## Nb2B6F in No. 8
ML-r2SCAN, quasi-harmonic to first order results
α_V/3 at 300 K (r2SCAN): 5.4 ppm/K

## AlSn4Co in No. 140
ML-r2SCAN, quasi-harmonic to first order results
α_V/3 at 300 K (r2SCAN): 17.4 ppm/K